This document contains no calculations or measurements, only machine-learned estimates of what each named method would give. Some random noise has been added.

Our ML-estimated r2SCAN estimate of the relaxed film-substrate work of separation for a layer of Pt(111) on a substrate of La-terminated X1 oxyorthosilicate-type La2SiO5(010) with H at 0.30 monolayer coverage sandwiched between them (remark: not checked against measurements) is 0.53 J m-2.
What does ML-estimated r²SCAN+rVV10 give for the relaxed work of separation (impurity left on the energetically preferred surface) of Ta(110) on Mn5Si3-type Ti5Si3(10-10) with S at a coverage of 1 ML trapped beneath the film (remark: this method has passed no lab check, and failed one on pairs that react)? 2.43 J m-2.
At the ML-estimated r²SCAN+rVV10 level, the work of separation (relaxed, with the impurity staying on whichever surface gives the lower energy) for Ru(0001) on O-terminated delafossite-type PdCoO2(0001) with C at 0.86 monolayer coverage between them (remark: this method has passed no lab check, and failed one on pairs that react) is 3.1 J m-2.
With exchange and correlation described by ML-estimated r²SCAN+rVV10, the work of adhesion (energy per area to part the interface into relaxed surfaces, leaving the impurity where the energy is lower) for the Zn(0001)/CrB-type NbB(111) boundary decorated with 9.7 atoms of H per square nanometre (remark: this method has passed no lab check, and failed one on pairs that react) is 1.28 J m-2.
According to ML-estimated r²SCAN+rVV10, the relaxed work of separation for Cu(001) deposited over Mn impurities at 7.9e14 cm⁻² on fluorite-type CaF2(111) (remark: this method failed a lab check: a work of adhesion's change between two substrates) equals 0.9 J m-2.
If ML-estimated r2SCAN is used for TiN(001) in contact with ZrO2(100) (polar orthorhombic hafnia type) across an interface containing B at a coverage of 0.35 ML (remark: not checked against measurements), the resulting film-substrate work of separation (including relaxation, with the impurity remaining on the surface where it is more stable) is 1.7 J m-2.
In the case of the Rh(001)/fluorite-type CaF2(111) junction incorporating Cl at a dose of 8.9e14 cm^-2 (remark: this method failed a lab check: a work of adhesion's change between two substrates), the work of separation after relaxation from ML-estimated r²SCAN+rVV10 is 0.45 J m-2.
Next is the Ag(111)/B-type pentoxide-type Nb2O5(111) stack with H at 0.86 monolayer coverage between the layers (remark: this method failed a lab check: a work of adhesion's change between two substrates), where ML-estimated r²SCAN+rVV10 puts the work of adhesion (energy per area to part the interface into relaxed surfaces, leaving the impurity where the energy is lower) at about 0.49 J m-2.
We report the ML-estimated r2SCAN relaxed separation work (lower of the values for leaving the impurity on the film or on the substrate) for an overlayer of Ga(010) on B-type pentoxide-type Nb2O5(111) with 6.9 atoms of H per square nanometre at the buried interface (remark: not checked against measurements) as 0.22 J m-2.
Entry for the W(110)-on-anti-CdI2-type Nb2C(0001) interface carrying 8.3 O atoms per square nanometre (remark: not checked against measurements): ML-estimated r2SCAN interfacial work of separation (both surfaces relaxed, impurity retained by the one that binds it more strongly) = 1.8 J m-2.
System: Sb(0001)/Si-terminated W5Si3-type W5Si3(110) with Mn at an areal density of 8.2 nm^-2 between film and substrate (remark: not checked against measurements); functional: ML-estimated r2SCAN; interfacial work of separation: 2.2 J m-2.
